Estimated by a model fitted to DFT

tetragonal SrTiO3, Ni_Sr-Re_Ti pair
functional: ML-estimated HSE06
remark: shallow levels aren't counted
transition level above valence band (+2/+1): 2.49 eV

monoclinic ZrO2 [P21/c], S on O's site next to Ta on Zr's site
functional: ML-predicted HSE06
remark: shallow levels aren't counted
energy of the +3/+1 transition above the valence band top: 1.74 eV

carbon (C) [Fd$\bar{3}$m], vanadium interstitial defect adjacent to a substitutional Al dopant
functional: ML-estimated hybrid DFT (HSE06)
remark: shallow levels aren't counted
ε(2+/+) − E$_{v}$: 0.13 eV

monoclinic HfO2 [P21/c], nearest-neighbor pair of Mn on the Hf site and a Ba_Hf substitution
functional: estimated HSE06
remark: shallow levels aren't counted
thermodynamic charge transition level (-4/-5) from the valence band: 5.58 eV

wurtzite GaN, nearest-neighbor pair of a H atom at an interstitial site and Cu substituting for Ga
functional: ML-estimated HSE06
remark: shallow levels aren't counted
0/-1 thermodynamic level (from VBM): 1.01 eV

zinc-blende InP [F-43m], O_P-Cu_i complex
functional: ML-predicted HSE06
remark: shallow levels aren't counted
+1/0 thermodynamic level (from VBM): 0.94 eV

cubic In2O3, Cd_In-Na_In pair
functional: ML-estimated HSE06
remark: shallow levels aren't counted
energy of the -1/-2 transition above the valence band top: 1.45 eV

zinc-blende GaAs, complex of C substituting for As and a Na atom occupying a Ga site
functional: surrogate HSE06
remark: shallow levels aren't counted
-2/-3 charge-state transition energy above the VBM: 0.83 eV

bulk 2H-WSe2, Lu occupying one W site in the first coordination shell of the W vacancy
functional: ML-estimated HSE06
remark: shallow levels aren't counted
-2/-3 charge-state transition energy above the VBM: 1.16 eV

zircon (ZrSiO4), substitutional F on the O sublattice next to Ga at a Zr site
functional: ML-estimated HSE06
remark: shallow levels aren't counted
+1/0 charge-state transition energy above the VBM: 0.32 eV

HfZrO4 [Pc], vacant Hf site paired with a Na atom at an interstitial site, an ordered alloy
functional: ML-estimated HSE06
remark: shallow levels aren't counted
(-1/-3) level measured from the valence band maximum: 1.71 eV

3C-SiC [F-43m], Ag on C's site next to a vacancy of C
functional: estimated HSE06
remark: shallow levels aren't counted
(+1/0) level measured from the valence band maximum: 1.22 eV

β-Ga2O3, extra, interstitial N atom beside substitutional N on the O sublattice
functional: ML-HSE06
remark: shallow levels aren't counted
0/-2 ionization level above the VBM: 3.58 eV

α-quartz SiO2 [P3221], substitutional C on the Si site adjacent to the Te-on-O substitution
functional: ML-estimated HSE06
remark: shallow levels aren't counted
transition level above valence band (0/-2): 7.03 eV

diamond cubic Si [Fd-3m], Pd at a site normally held by Si paired with Pd on the Si sublattice at nearest-neighbour distance
functional: ML-HSE06
remark: shallow levels aren't counted
0/-1 level, VBM-referenced: 0.88 eV

wurtzite ZnO, In_Zn substitution paired with interstitial Co
functional: estimated HSE06
remark: shallow levels aren't counted
E(+3/+2) − E_VBM: 0.7 eV

β-Si3N4, V_N vacancy next to an extra, interstitial Na atom
functional: surrogate HSE06
remark: shallow levels aren't counted
thermodynamic charge transition level (0/-1) from the valence band: 3.92 eV

cubic Y2O3 [Ia-3], first-neighbour pair formed by the Hf-on-Y substitution and the La-on-Y substitution
functional: ML-predicted HSE06
remark: shallow levels aren't counted
thermodynamic +2/+1 level above the valence band: 0.15 eV

alpha-BeO, Te_O-H_i complex
functional: ML-estimated HSE06
remark: shallow levels aren't counted
+3/+1 thermodynamic level (from VBM): 1 eV

fluorite CeO2, C_O-Ni_i pair
functional: ML-HSE06
remark: shallow levels aren't counted
location of ε(+2/+1) above the valence band edge: 2.33 eV

molybdenite (MoS2) [P63/mmc], Re replacing a Mo atom beside substitutional Re on the Mo sublattice
functional: ML-HSE06
remark: shallow levels aren't counted
thermodynamic +1/0 level above the valence band: 0.77 eV

cubic Sc2O3, nearest-neighbor pair of an oxygen vacancy and rhenium in place of one scandium atom
functional: ML-predicted HSE06
remark: shallow levels aren't counted
+2/+1 ionization level above the VBM: 3.53 eV

zinc-blende ZnS, Ca at a Zn site next to Na replacing a Zn atom
functional: ML-estimated HSE06
remark: shallow levels aren't counted
transition level for 0/-1 relative to the VBM: 0.17 eV

wurtzite AlN [P63mc], Ba replacing an Al atom next to a Ge atom occupying an Al site
functional: ML-HSE06
remark: shallow levels aren't counted
transition level above valence band (+1/0): 1.18 eV

anatase (TiO2), Ca substituting for Ti paired with the C_O substitutional defect at nearest-neighbour distance
functional: ML-predicted HSE06
remark: shallow levels aren't counted
+2/0 level relative to the VBM: 3.29 eV

alpha-SnO [P4/nmm], Hf_Sn-Zn_Sn complex
functional: surrogate HSE06
remark: shallow levels aren't counted
ε(0/-1) − E_V: 0.39 eV

hexagonal La2O3, Zr on La's site next to interstitial Cu
functional: estimated HSE06
remark: shallow levels aren't counted
transition level above valence band (0/-2): 4.9 eV

rutile SnO2, substitutional germanium on the tin sublattice paired with a fluorine atom at an interstitial site
functional: surrogate HSE06
remark: shallow levels aren't counted
location of ε(0/-1) above the valence band edge: 1.24 eV

zinc-blende GaP [F-43m], complex of W on the Ga sublattice and the Sn_Ga substitutional defect at nearest-neighbour separation
functional: ML-predicted HSE06
remark: shallow levels aren't counted
+2/+1 level relative to the VBM: 1.17 eV

Si2N2O [Cmc21], Hf on Si's site next to Nb on Si's site
functional: ML-predicted HSE06
remark: shallow levels aren't counted
0/-1 level, VBM-referenced: 4.18 eV

quartz-type GeO2, Ca on Ge's site next to Mn on Ge's site
functional: ML-HSE06
remark: shallow levels aren't counted
thermodynamic +2/+1 level above the valence band: 0.31 eV

cubic BN, Sb substituting for B paired with one Mo atom in place of a host B atom at nearest-neighbour distance
functional: estimated HSE06
remark: shallow levels aren't counted
-1/-2 level relative to the VBM: 5.74 eV